Approximate values: calculated results with some random noise added.

For the pairing energy (> 0 is attractive) for p-type limit, E$_{F}$ = E$_{v}$ for V$_{\mathrm{O}}$-Ga$_{\mathrm{Zn}}$ in OZn, the approximate HSE06 value is -1.12 eV.
Approximate HSE06 puts the pairing energy (> 0 is attractive) for S$_{\mathrm{C}}^{•}$ + Si$_{\mathrm{C}}^{×}$ → (S$_{\mathrm{C}}$-Si$_{\mathrm{C}}$)$^{•}$ for S on C's site next to Si on C's site in 4H-SiC (P63mc) at about 0.40 eV.
Approximate PBE0 predicts the pairing energy (> 0 is attractive) for O$_{\mathrm{i}}$′′ + O$_{\mathrm{i}}$′′ → (O$_{\mathrm{i}}$-O$_{\mathrm{i}}$)′′′′ for O$_{\mathrm{i}}$-O$_{\mathrm{i}}$ in HfO$_{4}$Zr (Pc, compositionally ordered alloy) (remark: O_i–O_i(-4) may not be converged) to be 0.9 eV.
The approximate r2SCAN number for the pairing energy (> 0 is attractive) for B$_{\mathrm{Al}}^{•}$ + C$_{\mathrm{N}}^{••••}$ → (B$_{\mathrm{Al}}$-C$_{\mathrm{N}}$)$^{•••••}$ of B on Al's site next to C on N's site in wurtzite AlN (P63mc) (remark: B_Al–C_N(+5) has rearranged away from the named sites; B_Al–C_N(+5) may not be converged; C_N(+4) may not be converged) is 3.3 eV.
The value we adopt for the approximate HSE06 pairing energy (> 0 is attractive) for B$_{\mathrm{Mg}}^{•}$ + N$_{\mathrm{O}}$′ → (B$_{\mathrm{Mg}}$-N$_{\mathrm{O}}$)$^{×}$ of B on Mg's site next to N on O's site in MgO (Fm-3m) is about 2.3 eV.
Our approximate PBE0 estimate of the pairing energy (> 0 is attractive) for V$_{\mathrm{Ca}}^{×}$ + H$_{\mathrm{i}}^{•}$ → (V$_{\mathrm{Ca}}$-H$_{\mathrm{i}}$)$^{•}$ for a vacancy of Ca next to interstitial H in CaF2 (Fm-3m) (remark: the host may rearrange around v_Ca–H_i(+1); the host may rearrange around v_Ca(0)) is about 0.91 eV.
For Zr$_{\mathrm{Sc}}$-F$_{\mathrm{O}}$ in bixbyite O$_{3}$Sc$_{2}$, we find the approximate r2SCAN pairing energy (> 0 is attractive) for F$_{\mathrm{O}}$′ + Zr$_{\mathrm{Sc}}$′ → (F$_{\mathrm{O}}$-Zr$_{\mathrm{Sc}}$)′′ to be about 0.0 eV.
The approximate r2SCAN prediction for the pairing energy (> 0 is attractive) for N$_{\mathrm{O}}$′ + Sn$_{\mathrm{Ga}}^{•}$ → (N$_{\mathrm{O}}$-Sn$_{\mathrm{Ga}}$)$^{×}$ of Sn$_{\mathrm{Ga}}$-N$_{\mathrm{O}}$ in GaInO$_{4}$Zn (P2/m, compositionally ordered alloy) is 0.64 eV.
The value we adopt for the approximate r2SCAN pairing energy (> 0 is attractive) for W$_{\mathrm{Hf}}^{•}$ + Y$_{\mathrm{Hf}}$′ → (W$_{\mathrm{Hf}}$-Y$_{\mathrm{Hf}}$)$^{×}$ of Y$_{\mathrm{Hf}}$-W$_{\mathrm{Hf}}$ in monoclinic HfO$_{2}$ is about 0.51 eV.
Here the pairing energy (> 0 is attractive) for La$_{\mathrm{Ca}}^{•}$ + F$_{\mathrm{i}}^{×}$ → (La$_{\mathrm{Ca}}$-F$_{\mathrm{i}}$)$^{•}$ for F$_{\mathrm{i}}$-La$_{\mathrm{Ca}}$ in α-CaF$_{2}$ is given by approximate HSE06 as -0.1 eV.
If you need the pairing energy (> 0 is attractive) for F$_{\mathrm{O}}^{•}$ + Zr$_{\mathrm{La}}$′ → (F$_{\mathrm{O}}$-Zr$_{\mathrm{La}}$)$^{×}$ for F on O's site next to Zr on La's site in hexagonal La2O3 (P-3m1), approximate r2SCAN gives about 0.03 eV.
For the pairing energy (> 0 is attractive) for n-type limit, E$_{F}$ = E$_{c}$ for V$_{\mathrm{O}}$-F$_{\mathrm{O}}$ in bixbyite O$_{3}$Sc$_{2}$, the approximate HSE06 value is -0.10 eV.
Here the pairing energy (> 0 is attractive) for N$_{\mathrm{O}}$′ + Si$_{\mathrm{Sc}}^{•}$ → (N$_{\mathrm{O}}$-Si$_{\mathrm{Sc}}$)$^{×}$ for Si$_{\mathrm{Sc}}$-N$_{\mathrm{O}}$ in bixbyite O$_{3}$Sc$_{2}$ is given by approximate PBE0 as about 0.89 eV.
Based on approximate HSE06, the pairing energy (> 0 is attractive) for p-type limit, E$_{F}$ = E$_{v}$ for As on Si's site next to Ga on Si's site in zinc-blende SiGe (F-43m, an ordered alloy) (remark: As_Si–Ga_Si(0) can rearrange into a lower defect) is estimated at 0.22 eV.
